Compound	Symmetry	Method	Volume [Å³/atom]
CoCd2O4	#13	ML-r2SCAN+U	12